Estimates, from a fitted model

# ML-estimated formation enthalpy [eV/atom]; ML-estimated thermal conductivity λ [W/(m K)]; ML-estimated highest Γ-point phonon frequency [cm⁻¹]
Y5In3: -0.54 1.90 177
Nb1.07S1.99Se0.01: -1.20 8.9 403
Hf6ZnGe3O19: -3.12 3.88 829
KLaICl3: -2.38 0.79 226
YNb2: 0.00 13.3 226
Al2CuS4: -1.10 2.37 450
Ba5Hf3F22: -4.18 1.77 567
Re0.37Ru0.63: -0.10 56 224
Mg3Fe2MoP15: -0.44 5.2 500
Ni2Si3: -0.35 51 385
Yb6Sr23: -0.02 2.40 108
tricalcium diarsenide (Ca3As2): -1.28 2.84 243
FePd5 (Cmmm): -0.11 45.0 223
SrNi6P3: -0.69 12.7 382
SbTe: -0.12 1.05 159
RbCe0.96Sn0.04F4: -3.93 1.50 423
SbO2F: -1.76 11.1 891
NaClO2F2: -1.02 1.11 960
Sm2MnC3: -0.44 4.75 859
Al2GaNi (Pm-3m): -0.41 49.7 370
Mg4O5: -2.88 18.3 591
Na3GaH6: -0.18 2.27 1690
Y6Pb5: -0.67 7.4 163
Cs2Sm2TmCrO7: -3.05 1.22 651